{"formula": "Sn–Ga–Ge–O glass (23.2 at.% Sn, 8 at.% Ga, 3.5 at.% Ge and 65.3 at.% O)", "xc": "ML-r²SCAN with HSE06's shift", "remark": "a learned potential made the glass; this method failed a lab check", "estimated E_g (Tauc) [eV]": 2.42}
{"formula": "amorphous Al66B21P13 oxide", "xc": "ML-r²SCAN with HSE06's shift", "remark": "a learned potential made the glass; this method failed a lab check", "estimated E_g (Tauc) [eV]": 6.45}
{"formula": "amorphous Si63Mg19Ba11Al7 oxynitride with 20% N", "xc": "ML-r²SCAN with HSE06's shift", "remark": "a learned potential made the glass; this method failed a lab check", "estimated E_g (Tauc) [eV]": 5.50}
{"formula": "amorphous Si64Ca36 oxynitride with 12% N", "xc": "ML-r²SCAN with HSE06's shift", "remark": "a learned potential made the glass; this method failed a lab check", "estimated E_g (Tauc) [eV]": 5.87}
{"formula": "amorphous Si48Zn37Al15 oxide", "xc": "ML-r²SCAN with HSE06's shift", "remark": "a learned potential made the glass; this method failed a lab check", "estimated E_g (Tauc) [eV]": 4.45}
{"formula": "La–P–Y–O glass (32 at.% La, 3.5 at.% P, 3.1 at.% Y and 61.4 at.% O)", "xc": "ML-r²SCAN with HSE06's shift", "remark": "a learned potential made the glass; this method failed a lab check", "estimated E_g (Tauc) [eV]": 5.00}
{"formula": "TaGeSe glass (atomic ratio Ta:Ge:Se = 29:25:46)", "xc": "ML-r²SCAN with HSE06's shift", "remark": "a learned potential made the glass; this method failed a lab check", "estimated E_g (Tauc) [eV]": 1.80}
{"formula": "Hf–Si–O–N glass (24.9 at.% Hf, 13.4 at.% Si, 31.4 at.% O and 30.2 at.% N)", "xc": "ML-r²SCAN with HSE06's shift", "remark": "a learned potential made the glass; this method failed a lab check", "estimated E_g (Tauc) [eV]": 3.67}
{"formula": "Ti–B–O glass (23.9 at.% Ti, 11.3 at.% B and 64.8 at.% O)", "xc": "ML-r²SCAN with HSE06's shift", "remark": "a learned potential made the glass; this method failed a lab check", "estimated E_g (Tauc) [eV]": 4.11}
{"formula": "amorphous Sr76Ta24 oxide", "xc": "ML-r²SCAN with HSE06's shift", "remark": "a learned potential made the glass; this method failed a lab check", "estimated E_g (Tauc) [eV]": 4.72}
{"formula": "Hf–Al–Si–O glass (14 at.% Hf, 10.5 at.% Al, 10.5 at.% Si and 64.9 at.% O)", "xc": "ML-r²SCAN with HSE06's shift", "remark": "a learned potential made the glass; this method failed a lab check", "estimated E_g (Tauc) [eV]": 5.93}
{"formula": "amorphous Hf40La25Si25Ca10 oxide", "xc": "ML-r²SCAN with HSE06's shift", "remark": "a learned potential made the glass; this method failed a lab check", "estimated E_g (Tauc) [eV]": 5.82}
{"formula": "amorphous Y40Si31Al29 oxide", "xc": "ML-r²SCAN with HSE06's shift", "remark": "a learned potential made the glass; this method failed a lab check", "estimated E_g (Tauc) [eV]": 6.15}
{"formula": "Hf–Nb–Ge–O glass (27.2 at.% Hf, 3.6 at.% Nb, 2 at.% Ge and 67.3 at.% O)", "xc": "ML-r²SCAN with HSE06's shift", "remark": "a learned potential made the glass; this method failed a lab check", "estimated E_g (Tauc) [eV]": 4.52}
{"formula": "Sc–Si–O glass (19.4 at.% Sc, 17.2 at.% Si and 63.4 at.% O)", "xc": "ML-r²SCAN with HSE06's shift", "remark": "a learned potential made the glass; this method failed a lab check", "estimated E_g (Tauc) [eV]": 5.91}
{"formula": "amorphous Co67La33 oxide", "xc": "ML-r²SCAN with HSE06's shift", "remark": "a learned potential made the glass; this method failed a lab check", "estimated E_g (Tauc) [eV]": 3.89}